Predictions of a model fitted to DFT for real and hypothetical materials.

[an ML model of a learned potential] glassy AlSiScON (18.5 at.% Al, 12 at.% Si, 9.6 at.% Sc, 47.3 at.% O and 12.6 at.% N): ρ = 3.04 g/cc